# Machine-learning estimates for real and hypothetical materials (not simulated directly)

| Compound | Space group | Case | Theory | Remark | Result |
|---|---|---|---|---|---|
| Al3Pd2NiTi2Hf | Amm2, orthorhombic | - | ML-r2SCAN meta-GGA | - | predicted VBM–CBM gap 0.00 eV |
| interface of SrxPb1−xGeO3 (x = 0.5) with KNbO3, (001) orientation, at the in-plane lattice constant of LSAT | - | - | an ML model of a dielectric-dependent hybrid+SOC | this method failed a lab check | CBO (KNbO3 − Sr0.5Pb0.5GeO3) 0.69 eV |
| TaGa2Si | Cmmm | (021) surface | ML-r2SCAN meta-GGA | - | E_vac − E_F 4.38 eV |
| Ni(001) on LiYF4(112) (scheelite structure) | - | - | ML-r2SCAN+rVV10 with HSE06 band edges | - | electron barrier height 4.06 eV |
| In0.125Al0.875As/GaAs0.5Sb0.5 on In0.75Al0.25As(001) | - | - | ML-HSE06+SOC | this method failed a lab check | CBO (GaAs0.5Sb0.5 − In0.125Al0.875As) -0.28 eV |
| Cr3GaSe5 | C2/m, monoclinic | - | ML-r2SCAN+rVV10 | without LO-TO splitting | highest Γ-point phonon frequency 296 1/cm |
| amorphous Ga0.7Sc0.3O1.5 on GaN | - | - | ML-r2SCAN with hybrid band edges | a learned potential made the glass; this method failed a lab check | electron injection barrier 0.85 eV |
| MnPS3 (001) on a ZnO (10-10) substrate | - | - | ML-r2SCAN+rVV10 | this method failed a lab check | work of separation W_sep 0.43 J/m^2 |
| Al (110) on top of SiTi (110) (F-43m), fit 2 | - | - | ML-r2SCAN+rVV10 with HSE06 band edges | this method failed a lab check | electron barrier height 0.48 eV |
| CdSe (10-10) with a V3Pd overlayer | - | - | ML-r2SCAN meta-GGA | - | interfacial energy per unit area (γ_int) 0.74 J/m^2 |
| (10-14) Ti4ZrBa5O15 surface | R-3m, rhombohedral | - | ML-r2SCAN+rVV10 | - | ionization potential 5.06 eV |
| MoSe2 (0001)/ZnAl2O4 (111) junction | - | - | ML-r2SCAN+rVV10 with HSE06 band edges | - | VBO (MoSe2 − ZnAl2O4) 0.32 eV |
| a-Si0.67Zr0.33OxNy (N/(N+O) = 0.25) | - | - | ML-r2SCAN with HSE06's shift | a learned potential made the glass; this method failed a lab check | predicted optical band gap (Tauc) 4.17 eV |
| Na3PO4 | Pnma, orthorhombic | - | ML-r2SCAN meta-GGA | without LO-TO splitting | highest Γ-point phonon frequency 1089 1/cm |
| PtIr3Mo2 | P63/mmc, hexagonal | - | ML-r2SCAN meta-GGA | - | plasma frequency 4.71 eV |
| SrPF6Cl | R3m, rhombohedral | - | ML-r2SCAN meta-GGA | - | ΔH_f -3.12 eV/atom |
| AlAs (110) with a Cr3Ga overlayer | - | - | ML-r2SCAN meta-GGA | - | interfacial energy per unit area (γ_int) 1.78 J/m^2 |
| V4W3Ni | Cmmm, orthorhombic | - | ML-r2SCAN meta-GGA | - | ΔH_f -0.06 eV/atom |
| interface of GaSb with Cd0.3125Mg0.6875Se0.875Te0.125, (001) orientation, at the in-plane lattice constant of InP | - | - | ML-HSE06+SOC | this method failed a lab check | VBO (GaSb − Cd0.3125Mg0.6875Se0.875Te0.125) 1.94 eV |
| a-SiO2-La2O3-TiO2 (24.2 mol% La2O3 and 5 mol% TiO2, balance SiO2) | - | - | ML-HSE06 hybrid DFT | a learned potential made the glass | predicted bandgap with tail states 5.34 eV |
| Nd6LaClO10 | C2/m, monoclinic | - | ML-PBE0 | - | low-frequency dielectric constant 16.8 |
| Au6Ir22Zn3La13 | Cmmm, orthorhombic | - | ML-r2SCAN meta-GGA | - | G 48.8 GPa |
| SiO2/Ta3Rh interface | - | - | ML-r2SCAN meta-GGA | a learned potential made the glass; this method failed a lab check | effective work function 4.08 eV |
| PbGe2Br6 | Pa-3, cubic | - | ML-HSE06 hybrid DFT | - | predicted VBM–CBM gap 3.74 eV |
| PtGe2 (010) on a BaSe3 (100) substrate | - | - | ML-r2SCAN+rVV10 | this method failed a lab check | work of separation W_sep 1.15 J/m^2 |
| NiGeO3 | R-3, rhombohedral | - | ML-HSE06 hybrid DFT | - | ΔH_f -1.60 eV/atom |
| RbAlTlSbO6 | C2/c | neutral O vacancy, O-rich | ML-r2SCAN+U | - | E_f 2.50 eV |
| amorphous Sb73Zr27 oxynitride with 66% N | - | - | ML-r2SCAN meta-GGA | a learned potential made the glass | low-frequency dielectric constant 27.2 |
| Zn5Au | R-3m, rhombohedral | - | ML-r2SCAN meta-GGA | - | plasma frequency 7.61 eV |
| a-Ti0.7O0.3 (2.312 g/cc) | - | - | ML-r2SCAN+rVV10 | a learned potential made the glass | tensile modulus 152 GPa |
| Be (0001) on a BiCuS2 (100) substrate | - | - | ML-r2SCAN+rVV10 | this method failed a lab check | work of separation W_sep 0.96 J/m^2 |
| Ba3(BO3)As | P63/mmc | (0001) surface | ML-r2SCAN meta-GGA | - | surface energy per unit area 0.79 J/m^2 |